Machine-learning estimates, not calculations

compound; theory; remark; ideal work of separation [J m⁻²]
molybdenum mononitride (11-20) (P63mc) grown on indium fluoride (01-12) (R-3c); ML-r2SCAN+rVV10; this method failed a lab check: work of separation; 2
iron(100) (Im-3m) grown on barium zinc oxysulfide (110) (Cmcm); ML-r2SCAN+rVV10; this method failed a lab check: work of separation; 1.63